Neural-network predictions for known or invented materials:

1. Mg3Ti5N4 (P-3m1), (01-12) surface: ML-r2SCAN+rVV10 surface energy per unit area 1.64 J/m^2
2. Ga₂Fe₃Pd₃C₂ (I4mm, tetragonal), (110) slab: ML-r²SCAN surface energy per unit area 1.39 J/m^2
3. CsPu(PO4)2 (P-3), (10-11) surface: ML-r²SCAN surface energy per unit area 0.51 J/m^2
4. Sc₂NbSn (F4̄3m, cubic), (110) slab: ML-r²SCAN surface energy per unit area 1.19 J/m^2
5. Os₄CdAs₁₂ (Im3̄, cubic), (100) slab: ML-r²SCAN surface energy per unit area 1.03 J/m^2
6. Mg₉Sc₃AlNi₂ (P6₃/mmc, hexagonal), (101̄0) slab: ML-PBEsol surface energy per unit area 0.98 J/m^2
7. Mg₂Sn (P6̄2m, hexagonal), (202̄1) slab: ML-r²SCAN surface energy per unit area 0.64 J/m^2
8. Ac₃Se₄ (I4̄3d, cubic), (100) slab: ML-r²SCAN surface energy per unit area 0.61 J/m^2